Machine-learning estimates for possibly hypothetical materials (not simulated directly).

Task: estimate the ML-r2SCAN meta-GGA result for amorphous Si$_{17}$Ba$_{13}$Pb$_{6.5}$Al$_{4}$O$_{59.5}$ (remark: a learned potential made the glass).
Answer: static dielectric constant 11